Estimates for ideal, clean interfaces

We ran ML-predicted r2SCAN+rVV10 on NaRhO2(0001) [R-3m] covered by TaAs(101) [I41md] (remark: this method failed a lab check: work of separation) and found that its work of separation W_sep is 1.1 J m⁻².

We ran ML-predicted r2SCAN+rVV10 on Bi4Ge3O12(110) [I-43d] covered by Bi2Ru2O7(110) [Fd-3m] (remark: this method failed a lab check: work of separation) and found that its work of separation W_sep is 1.4 J m⁻².

When PbTe(100) [Fm-3m] covered by Zn2V2O7(021) [C2/m] is calculated with ML-predicted r2SCAN+rVV10, the work of separation W_sep is 0.3 J m⁻².

When NaInS2(10-11) [R-3m] covered by As(0001) [R-3m] is calculated with ML-predicted r2SCAN+rVV10 (remark: this method failed a lab check: work of separation), the work of separation W_sep is 0.3 J m⁻².

When I4/mmm TiAl3(001) on I4/mcm Mo2B(001) is calculated with ML-predicted r2SCAN+rVV10, the work of separation W_sep is 5.1 J m⁻².

We ran ML-predicted r2SCAN+rVV10 on InTe(100) [Fm-3m] covered by CoSi(100) [P213] and found that its work of separation W_sep is 1.5 J m⁻².

When Bi2O2Te(101) [I4/mmm] covered by FePd(001) [P4/mmm] is calculated with ML-predicted r2SCAN+rVV10 (remark: this method failed a lab check: work of separation), the work of separation W_sep is 2.2 J m⁻².

When Pm-3m TaIr3(100) on P4/nmm BaHCl(101) is calculated with ML-predicted r2SCAN+rVV10 (remark: this method failed a lab check: work of separation), the work of separation W_sep is 1.4 J m⁻².

When Pt2Si(101) [I4/mmm] covered by Al(100) [Fm-3m] is calculated with ML-predicted r2SCAN+rVV10, the work of separation W_sep is 2.9 J m⁻².

We ran ML-predicted r2SCAN+rVV10 on TaC(100) [Fm-3m] covered by CaTi2O4(001) [Cmcm] and found that its work of separation W_sep is 1.6 J m⁻².

We ran ML-predicted r2SCAN+rVV10 on C2/m TiO(201) on Pm-3m CuAu3(110) and found that its work of separation W_sep is 2.7 J m⁻².

We ran ML-predicted r2SCAN+rVV10 on Nb3B4(101) [Immm] covered by Hf5Al3N(10-11) [P63/mcm] and found that its work of separation W_sep is 4.5 J m⁻².

We ran ML-predicted r2SCAN+rVV10 on OsP2(101) [Pnnm] covered by ScAl3(100) [Pm-3m] (remark: this method failed a lab check: work of separation) and found that its work of separation W_sep is 3.3 J m⁻².

We ran ML-predicted r2SCAN+rVV10 on Ge(110) [Fd-3m] covered by SrHfO3(001) [Pnma] and found that its work of separation W_sep is 1.4 J m⁻².

We ran ML-predicted r2SCAN+rVV10 on Pt(100) [Fm-3m] covered by YZn(110) [Pm-3m] and found that its work of separation W_sep is 4.9 J m⁻².

We ran ML-predicted r2SCAN+rVV10 on SrCaGe(100) [Pnma] covered by YPO4(110) [I41/amd] and found that its work of separation W_sep is 0.7 J m⁻².

When Ta3AlC2(0001) [P63/mmc] covered by Ag(111) [Fm-3m] is calculated with ML-predicted r2SCAN+rVV10, the work of separation W_sep is 3.2 J m⁻².

When Fd-3m YIr2(111) on Fm-3m Pb(100) is calculated with ML-predicted r2SCAN+rVV10, the work of separation W_sep is 2.5 J m⁻².

When TiH2(101) [I4/mmm] covered by TiSi2(001) [Fddd] is calculated with ML-predicted r2SCAN+rVV10, the work of separation W_sep is 2.5 J m⁻².

When SrHCl(001) [P4/nmm] covered by Al(100) [Fm-3m] is calculated with ML-predicted r2SCAN+rVV10 (remark: this method failed a lab check: work of separation), the work of separation W_sep is 0.3 J m⁻².

We ran ML-predicted r2SCAN+rVV10 on Ta5N6(0001) [P63/mcm] covered by PdTe2(0001) [P-3m1] and found that its work of separation W_sep is 2.1 J m⁻².

When C2/m MgV2O6(001) on P63/mmc MoTe2(0001) is calculated with ML-predicted r2SCAN+rVV10, the work of separation W_sep is 0.3 J m⁻².

When BiOBr(001) [P4/nmm] covered by Ho2O2Se(0001) [P-3m1] is calculated with ML-predicted r2SCAN+rVV10, the work of separation W_sep is 0.3 J m⁻².

When the Pd(001)/ThO2(110) (fluorite structure) interface is calculated with ML-predicted r2SCAN+rVV10 (remark: this method failed a lab check: a work of adhesion's change between two substrates), the work of separation W_sep is 1.5 J m⁻².